Estimated by a model fitted to DFT

Be on Zr's site next to interstitial Co in HfZrO4 in Pc (an ordered alloy) was studied in ML-HSE06 (remark: shallow levels aren't counted), where its (0/−1) acceptor level above the valence band equals 3.41 eV.

Within surrogate HSE06, Be on Ga's site next to interstitial Mn in β-Ga2O3 in C2/m (remark: shallow levels aren't counted) is found to have a (0/−1) acceptor level above the valence band of 4.17 eV.

The complex formed by an interstitial lithium atom and a substitutional fluorine impurity at the oxygen site in monoclinic HfO2 in P21/c, monoclinic was studied in surrogate HSE06, where its E_bind ((F_O-Li_i)[−2] formed from F_O[−1] + Li_i[−1], isolated defects minus complex) equals 0.57 eV.

Within estimated HSE06, O on Si's site next to interstitial Fe in 3C-SiC in F-43m is found to have an E_bind ((O_Si-Fe_i)[0] formed from O_Si[0] + Fe_i[0], isolated defects minus complex) of 1.9 eV.

The complex formed by a substitutional nitrogen impurity at the oxygen site and a substitutional aluminum impurity at the silicon site in α-quartz SiO2 in P3221, trigonal was studied in estimated HSE06 (remark: shallow levels aren't counted), where its (0/−1) acceptor level above the valence band equals 3.03 eV.

Within ML-predicted HSE06, the complex formed by a substitutional indium impurity at the boron site and a substitutional hafnium impurity at the boron site in BN in F-43m, cubic is found to have an E_bind ((Hf_B-In_B)[0] formed from Hf_B[0] + In_B[0], isolated defects minus complex) of 0.29 eV.

Within ML-estimated HSE06, the complex formed by a substitutional scandium impurity at the zinc site and a substitutional indium impurity at the zinc site in wurtzite ZnO is found to have an E_bind (Fermi level in the middle of the gap, isolated defects minus complex) of -0.45 eV.

Within ML-HSE06, the complex formed by a native oxygen interstitial and a substitutional beryllium impurity at the aluminum site in α-Al2O3 in R-3c, rhombohedral is found to have an E_bind ((Be_Al-O_i)[−1] formed from Be_Al[−1] + O_i[0], isolated defects minus complex) of 0.65 eV.